These calculated values have been blurred a little, so none is exact

approximate HSE06 gives a La–Ta defect pair ($\mathrm{La_{Hf}}$–$\mathrm{Ta_{Hf}}$) in hafnium oxide [Pca2$_{1}$, #29] a transition level above valence band (-1/-3) of 5.16 eV.
approximate HSE06 predicts that a N–H defect pair ($\mathrm{N_{O}}$–$\mathrm{H_{i}}$) in theta-alumina has a binding energy (positive if they attract) (between neutral defects) of 4.88 eV.
approximate HSE06 gives a Sr–Ti defect pair ($\mathrm{Sr_{Hf}}$–$\mathrm{Ti_{Hf}}$) in ordered Hf$_{0.5}$Zr$_{0.5}$O$_{2}$ [Pc, #7] (long-range-ordered alloy) (remark: the host may rearrange around Sr_Hf–Ti_Hf(0)) a binding energy (positive if they attract) (between neutral defects) of 0.48 eV.